Task: estimate the ML-r2SCAN with HSE06 band edges result for Tl on the Pb site (TlPb) in orthorhombic Rb2Li14Pb3O14 (space group Immm) (at the allowed chemical potentials that minimize its formation energy) (remark: further charges may be stable).
Answer: formation energy with Fermi level in mid gap 0.81 eV